Na5Ir2 [C2/c]
functional: ML-r2SCAN meta-GGA
modulus of rigidity (G): 13 GPa

a-Si–Y–Sr–O (24.2 at.% Si, 6.9 at.% Y, 5.1 at.% Sr and 63.8 at.% O)
functional: ML-r2SCAN meta-GGA
remark: a learned potential made the glass
energy of formation: -3.2 eV/atom

orthorhombic La3InO6 (lanthanum indium oxide) [Cmc21], H at an interstitial site
functional: an ML model of the study of a defect (r2SCAN, against HSE06's band edges)
remark: further charges may be stable
formation energy of the defect with the Fermi level at mid-gap, under growth conditions that favour it: 0.2 eV

monoclinic VTaO5 (vanadium tantalum oxide) [C2/c], neutral O vacancy defect, oxygen-rich environment
functional: ML-r2SCAN meta-GGA
formation enthalpy: 4.2 eV

orthorhombic Ba2Mg5As4 (barium magnesium arsenide) [Fmmm]
functional: ML-r2SCAN meta-GGA
free-carrier plasma frequency: 1.5 eV

orthorhombic MgCu2Te2Se [Amm2], (010) surface
functional: ML-r2SCAN+rVV10
work function: 5.4 eV

tetragonal RbIrNbO6 (rubidium iridium niobium oxide) [I-4m2]
functional: ML-HSE06 hybrid DFT
predicted bandgap: 1.1 eV

a-Si–Al–Sr–O–N (18.6 at.% Si, 18.2 at.% Al, 2.8 at.% Sr, 46.5 at.% O and 13.9 at.% N)
functional: ML-r2SCAN meta-GGA
remark: a learned potential made the glass
energy of formation: -2.6 eV/atom